Rough figures, taken from calculations and perturbed at random.

For the double acceptor level (2-/-) below E_c for a H_i-Cl_O pair in m-zirconium oxide (remark: at or just beyond a band edge in HSE06), the approximate PBE0 value is 0.3 eV.
The approximate HSE06 + SOC data give the energy change on segregation from the bulk for Se replacing Si in atomic layer 4 of the interface between amorphous Ti0.50(Si,Ge)0.50 and Si0.5Ge0.5 (site 3, coordinated to 2 Ge and 2 Si, wide sample 3) as -1.37 eV.
Within the approximate r2SCAN+rVV10 with HSE06 band edges approximation, the valence band discontinuity ΔE_v (positive if higher in CaCrO4) for I41/amd CaCrO4 (100) on P-3m1 CaZn2P2 (0001) takes the value -2.99 eV.
The approximate r2SCAN+rVV10 value of the unrelaxed interfacial cleavage energy for 1L-GaSe/Au (111) is 0.7 J m-2.
Applied to F-43m CdS(110) on Ima2 Ba2In2O5(100), approximate r2SCAN+rVV10 with HSE06 band edges gives the conduction band discontinuity ΔE_c (positive if higher in CdS) as about 0.05 eV.
As for the Bi-on-As or Bi-on-P substitutional defect at the interface of In0.5Al0.5As on (001) InP (1.43×10¹⁴ atoms/cm²), the impurity transfer energy from bulk InP to bulk In0.5Al0.5As with approximate r²SCAN comes out at about 0.13 eV.
Approximate HSE puts the complex binding energy (isolated defects minus complex) for (Si_Hf–V_O)^- formed from Si_Hf^- + V_O^0 for a V_O-Si_Hf pair in o-hafnium dioxide (Pca21) at 1.16 eV.
With approximate HSE06 + SOC, the conduction band discontinuity ΔE_c (positive if higher in Al0.5Ga0.5N) for AlxGa1−xN (x = 0.6875)/AlxGa1−xN (x = 0.5), strained to GaN (0001) is -0.58 eV.
If approximate r2SCAN+rVV10 is used for 1L-SnSe/W (100) (remark: the sheet didn't stay whole), the resulting unrelaxed interfacial cleavage energy is about 4.0 J m-2.
The double acceptor level (2-/-) above E_v that approximate HSE assigns to a C_N-B_N pair in hexagonal boron nitride is about 4.4 eV.
